Estimates, from a fitted model

# ML-estimated bandgap [eV]
Mg3Ge5O10: 4.07
RuSi0.33Ge0.67: 0.21
CsEuI3: 2.67
K2Ga(IO3)5: 3.90
Y1.98Nd0.02Si2O7: 7.09
Ba6Ce5Ge0.64S7O3.36: 1.14
K0.9Cu0.1Na8B21S36: 2.74
BGaCuO4: 3.20
K2La2Zr3O10: 4.88
CuTaN1.8O0.2: 1.51
K2Zn2Te3: 2.45
K0.95Rb0.05F: 10.35
LaCdAs0.2P0.8O: 1.80
Co3LiSn2O6: 1.69
NaV4Cu3O12: 0.51
Rb0.7K0.3B5PbO9: 3.20